Estimated by a model fitted to DFT

* R-3c Ga2O3(0001) on R-3m Sb2Te3(0001): surrogate r2SCAN+rVV10 work of separation per unit area 0.39 J/m²